Estimates, from a fitted model

For each compound: ML-estimated ionization potential [electron volts]; ML-estimated polycrystalline bulk modulus [GPa]
BaInSeF: 4.25 38.0
YTe0.156S1.794: 5.88 71
Sn6Te3PdS5: 5.13 41.2